crystal	space group	case	theory	ionization potential (IP) [eV]
rhombohedral Si3B3O9N	R32, #155	(10-11) face	ML-r2SCAN	7.2